At the ML-r2SCAN + spin-orbit coupling level, ZnSrF$_4$ (I4/mcm) shows a spin-splitting coefficient α$_{VB}$ of 0.0000 eV Å.
At the ML-r2SCAN + spin-orbit coupling level, ZrNa$_2$O$_3$ (Cmcm) shows a spin-splitting coefficient α$_{VB}$ of 0.0000 eV Å.